{"formula": "In2CuAsS2(010) slab", "sg": "Imm2", "xc": "ML-r²SCAN+rVV10", "E_vac − E_VBM [eV]": 4.93}